{"formula": "Be3GeTe5", "sg": "P1", "xc": "ML-r2SCAN+rVV10", "modulus of rigidity [GPa]": 31}
{"formula": "strontium scandium antimonide Sr₃ScSb₃", "sg": "P1, no. 1", "xc": "ML-r²SCAN", "modulus of rigidity [GPa]": 20}
{"formula": "hafnium palladium carbide Hf₃Pd₂C₂", "sg": "R-3m, no. 166", "xc": "ML-r²SCAN", "modulus of rigidity [GPa]": 81}
{"formula": "BaLa₁₂Sn₂PtO₂₄", "sg": "R-3, no. 148", "xc": "ML-r²SCAN", "modulus of rigidity [GPa]": 46}
{"formula": "Cd3MnFe7GaSe16", "sg": "C2", "xc": "ML-r²SCAN", "modulus of rigidity [GPa]": 14}
{"formula": "Ti2Co3In", "sg": "P-3m1", "xc": "ML-r²SCAN", "modulus of rigidity [GPa]": 93}
{"formula": "BGa3S6", "sg": "Pc", "xc": "ML-r2SCAN+rVV10", "modulus of rigidity [GPa]": 29}
{"formula": "La₃Mg₂Co₅Ni₃Ge₆", "sg": "Cm, no. 8", "xc": "ML-r²SCAN", "modulus of rigidity [GPa]": 50}
{"formula": "barium chromium oxide BaCr₂O₇", "sg": "C2/c, no. 15", "xc": "ML-r²SCAN", "modulus of rigidity [GPa]": 12}
{"formula": "Zr-Ti-In compound ZrTiIn₅", "sg": "P4/mmm, no. 123", "xc": "ML-r²SCAN", "modulus of rigidity [GPa]": 31}
{"formula": "Hf₄Cr₃C₃Cl₅", "sg": "P-3m1, no. 164", "xc": "ML-r²SCAN", "modulus of rigidity [GPa]": 23}
{"formula": "barium magnesium cobalt nitride BaMgCoN₂", "sg": "C2/m, no. 12", "xc": "ML-r²SCAN", "modulus of rigidity [GPa]": 30}
{"formula": "silver palladium gold oxide AgPdAuO₄", "sg": "Pmc2₁, no. 26", "xc": "ML-GGA-PBEsol", "modulus of rigidity [GPa]": 28}
{"formula": "La2NiHfS5", "sg": "Cmc21", "xc": "ML-GGA-PBEsol", "modulus of rigidity [GPa]": 44}
{"formula": "Y₂Ge₃N₄", "sg": "I4/mmm, no. 139", "xc": "ML-r²SCAN", "modulus of rigidity [GPa]": 72}
{"formula": "Y₈MnGa₃FeCo₂", "sg": "P3m1, no. 156", "xc": "ML-r²SCAN", "modulus of rigidity [GPa]": 32}